Output of a DFT surrogate for possibly hypothetical materials (not calculations):

1. non-crystalline 29.6Ta2O5–59.2ZrO2–11.3Nb2O5 (mol%): ML-r²SCAN+rVV10 (remark: a learned potential made the glass) gravimetric density 6.4 g cm⁻³